Output of a DFT surrogate for possibly hypothetical materials:

We ran ML-r2SCAN on amorphous Si-Y-La-O (cation ratio Si:Y:La = 48:47:5) (remark: a learned potential made the glass) and found that its predicted gap with tail states is 4.60 eV.
When amorphous germanium-tellurium-selenium (36 at.% Ge, 46 at.% Te and 18 at.% Se) is calculated with ML-r2SCAN+D3 (remark: a learned potential made the glass), the predicted gap without tail states is 1.02 eV.
We ran ML-HSE06 on amorphous germanium-silicon-selenium (10 at.% Ge, 15 at.% Si and 75 at.% Se) (remark: a learned potential made the glass) and found that its predicted gap without tail states is 2.52 eV.
When amorphous Sr47Ta19Al19Si15 oxide is calculated with ML-HSE06 (remark: a learned potential made the glass), the predicted gap with tail states is 5.16 eV.
When amorphous As19Si8Ge3S70 is calculated with ML-r2SCAN+D3 (remark: a learned potential made the glass), the predicted gap without tail states is 2.36 eV.
We ran ML-r2SCAN on amorphous Ge93Al7 oxide (remark: a learned potential made the glass) and found that its predicted gap with tail states is 3.76 eV.
We ran ML-HSE06 on amorphous germanium-arsenic-antimony-sulfur (26 at.% Ge, 29 at.% As, 5 at.% Sb and 40 at.% S) (remark: a learned potential made the glass) and found that its predicted gap without tail states is 2.03 eV.
When amorphous Sc19.4Si14.7Y5.5O47.7N12.7 is calculated with ML-HSE06 (remark: a learned potential made the glass), the predicted gap with tail states is 4.33 eV.
We ran ML-r2SCAN on amorphous Al19.6Si16.4Y3.1O48.7N12.2 (remark: a learned potential made the glass) and found that its predicted gap with tail states is 3.61 eV.
We ran ML-r2SCAN+D3 on amorphous antimony-selenium-sulfur (23 at.% Sb, 55 at.% Se and 22 at.% S) (remark: a learned potential made the glass) and found that its predicted gap without tail states is 1.11 eV.
We ran ML-r2SCAN on amorphous Sb53Sr26Sc21 oxide (remark: a learned potential made the glass) and found that its predicted gap with tail states is 3.15 eV.
We ran ML-HSE06 on amorphous Al-Si-Y-O (cation ratio Al:Si:Y = 68:22:10) (remark: a learned potential made the glass) and found that its predicted gap with tail states is 5.47 eV.
When amorphous Y-Si-Ti-O (cation ratio Y:Si:Ti = 67:29:4) is calculated with ML-HSE06 (remark: a learned potential made the glass), the predicted gap with tail states is 5.01 eV.
We ran ML-HSE06 on amorphous Si-Mg-Ti-O (cation ratio Si:Mg:Ti = 67:16:17) (remark: a learned potential made the glass) and found that its predicted gap with tail states is 4.47 eV.
We ran ML-HSE06 on amorphous silicon-antimony-selenium-sulfur (14 at.% Si, 27 at.% Sb, 37 at.% Se and 22 at.% S) (remark: a learned potential made the glass) and found that its predicted gap without tail states is 2.33 eV.
We ran ML-r2SCAN on amorphous silicon lanthanum strontium oxynitride (Si0.67La0.26Sr0.07O1.015N0.523) (remark: a learned potential made the glass) and found that its predicted gap with tail states is 3.31 eV.
We ran ML-r2SCAN on amorphous Sb96Ti4 oxynitride with 13% N (remark: a learned potential made the glass) and found that its predicted gap with tail states is 2.23 eV.
When amorphous As60Mg40 oxynitride with 12% N is calculated with ML-HSE06 (remark: a learned potential made the glass), the predicted gap with tail states is 3.95 eV.
We ran ML-HSE06 on amorphous Si-Ta-Al-O (cation ratio Si:Ta:Al = 46:28:26) (remark: a learned potential made the glass) and found that its predicted gap with tail states is 4.93 eV.
We ran ML-r2SCAN on amorphous Si-Y-Al-O (cation ratio Si:Y:Al = 55:27:18) (remark: a learned potential made the glass) and found that its predicted gap with tail states is 4.67 eV.
When amorphous Ge16Si7Sb4Te12S61 is calculated with ML-HSE06 (remark: a learned potential made the glass), the predicted gap without tail states is 2.55 eV.
When amorphous Sr87Si13 oxynitride with 20% N is calculated with ML-r2SCAN (remark: a learned potential made the glass), the predicted gap with tail states is 1.91 eV.
We ran ML-HSE06 on amorphous gallium-germanium-sulfur (25 at.% Ga, 14 at.% Ge and 61 at.% S) (remark: a learned potential made the glass) and found that its predicted gap without tail states is 2.97 eV.
When amorphous Sr-doped SiO2 (13 cation % Sr) is calculated with ML-r2SCAN (remark: a learned potential made the glass), the predicted gap with tail states is 4.43 eV.
We ran ML-HSE06 on amorphous germanium-arsenic-tellurium (10 at.% Ge, 11 at.% As and 79 at.% Te) (remark: a learned potential made the glass) and found that its predicted gap without tail states is 1.24 eV.
When amorphous Si88Mg7Y5 oxide is calculated with ML-HSE06 (remark: a learned potential made the glass), the predicted gap with tail states is 5.97 eV.
When amorphous Mg19.1Si17Ti4.5O54.1N5.3 is calculated with ML-r2SCAN (remark: a learned potential made the glass), the predicted gap with tail states is 2.87 eV.
When amorphous S68Sr32 oxynitride with 39% N is calculated with ML-HSE06 (remark: a learned potential made the glass), the predicted gap with tail states is 4.11 eV.
When amorphous Al/Ta-doped SiO2 (17 cation % Al and 4 cation % Ta) is calculated with ML-r2SCAN (remark: a learned potential made the glass), the predicted gap with tail states is 4.47 eV.
When amorphous Sb70Sr19Al11 oxynitride with 21% N is calculated with ML-HSE06 (remark: a learned potential made the glass), the predicted gap with tail states is 3.02 eV.
We ran ML-HSE06 on amorphous bismuth-germanium-selenium-sulfur (5 at.% Bi, 9 at.% Ge, 59 at.% Se and 27 at.% S) (remark: a learned potential made the glass) and found that its predicted gap without tail states is 2.36 eV.
We ran ML-HSE06 on amorphous Si29.8Ti5.3O54.5N10.4 (remark: a learned potential made the glass) and found that its predicted gap with tail states is 3.45 eV.